# A fitted model's guesses for known or invented materials (not first-principles results)

| Compound | Space group | Method | Static permittivity |
|---|---|---|---|
| FGa$_2$O$_3$ | P1 | ML-r2SCAN+U and HSE06 | 11 |
| Cl$_{18}$HLi$_6$Sc$_6$ | P1 | ML-r2SCAN and HSE06 | 9 |
| CH$_3$Cl$_3$Sn | Pnma | ML-r2SCAN and r2SCAN+rVV10 | 5.1 |
| Ca$_2$CrO$_4$ | Pbca | ML-r2SCAN+U and HSE06 | 20 |
| Hf$_7$O$_{16}$Pb | I-4m2 | ML-DFT-r2SCAN | 60 |
| BiGe$_2$RbRh$_2$S$_9$ | R3m | ML-r2SCAN and r2SCAN+rVV10 | 14 |
| O$_{21}$Se$_3$Ta$_4$Zn$_5$ | Pnc2 | ML-r2SCAN, with HSE06's ε∞ | 19 |
| GaO$_8$SbTi$_2$ | P2/c | ML-DFT-r2SCAN | 27 |
| CaO$_8$Sr$_2$V$_2$ | R-3m | ML-r2SCAN and PBEsol+U | 22 |
| ordered Ba$_{4.5}$Sr$_{4.5}$Si$_4$O | I4/m | ML-DFT-r2SCAN | 44 |
| NH4BAsO4F | Cc | ML-r2SCAN and r2SCAN+rVV10 | 5.4 |
| Ba$_2$O$_9$RaTc$_3$ | P6$_3$mc | ML-DFT-HSE06 | 22 |
| BiNb$_3$O$_9$ | Cc | ML-r2SCAN+U and HSE06 | 75 |
| Bi$_6$O$_{12}$Te | R-3 | ML-DFT-r2SCAN | 27 |
| F$_2$Hg$_3$S$_2$ | I2$_1$3 | ML-DFT-r2SCAN | 20 |
| ordered Al$_{1.5}$Ga$_{4.5}$V$_2$N$_3$O$_9$ | P4/mmm | ML-r2SCAN+U, with HSE06's ε∞ | 18 |
| Ca5Si6Ge4Se10S15 | P-1 | ML-DFT-r2SCAN | 10 |
| Al$_3$NO$_3$ | R-3m | ML-DFT-r2SCAN | 9 |
| Cu$_2$O$_{11}$Pa$_4$ | C222$_1$ | ML-r2SCAN+U and HSE06 | 23 |
| NaH | P63/mmc | ML-DFT-r2SCAN | 7 |
| BaO$_6$STe | P2$_1$2$_1$2$_1$ | ML-DFT-r2SCAN | 12 |
| Be$_2$CaKScSe$_5$ | Cc | ML-DFT-r2SCAN | 12 |
| Ge$_3$Nd$_2$O$_9$ | P6$_3$/m | ML-r2SCAN0 | 9 |
| cadmium metaniobate | Pbam | ML-DFT-r2SCAN | 65 |